Estimates from a network trained on simulations for real and hypothetical materials (not calculations)

Crystal, Space group, Method, Remark, Estimated lowest direct bandgap including spin-orbit interaction [eV]
K₂Pb₃ThS₆, Pbcm, ML-r2SCAN+rVV10, -, 1.77
Cs₂NaBiBr₆, P2₁/c, ML-r2SCAN+rVV10, -, 2.76
Tl4La3PuS8, R-3m, ML-r2SCAN+rVV10, -, 0.89
C₂H₂CdIN₃S, Pbcn, ML-r2SCAN+rVV10, -, 3.61
Ca₃LaTa₇TiO₂₄, P222₁, ML-r2SCAN meta-GGA, -, 3.11
Ca₅Tb₂O₈, P1̄, ML-HSE06 hybrid DFT, 4f levels left out, 5.37
HoBi₂O₄Br, P4/mmm, ML-GW (G₀W₀@r2SCAN), 4f levels left out, 3.06
Zn4SeS3, R3m, ML-GW (G₀W₀@r2SCAN), -, 3.04
C15H14ClN, Cc, ML-r2SCAN+rVV10, -, 3.30
NaCuTa₂O₆, P4₂/nmc, ML-r2SCAN meta-GGA, -, 1.01
C₆Li₅IN₂O₂, P1̄, ML-r2SCAN+rVV10, -, 2.53
Tl₂HCl₃, C2/c, ML-HSE06 hybrid DFT, -, 3.81